According to ML-r2SCAN meta-GGA, LaZr3N5 (Cmcm) has an energy of formation of -1.82 eV/atom. At the ML-r2SCAN meta-GGA level, Nb2ZnSi3 (P1) shows an energy of formation of -0.45 eV/atom. At the ML-r2SCAN meta-GGA level, ErAs on ZnO(10-10) shows an interface energy of -1.29 J/m². At the ML-r2SCAN+rVV10 level, BeZn3Se4 (P2/m) shows a bulk modulus of 68 GPa.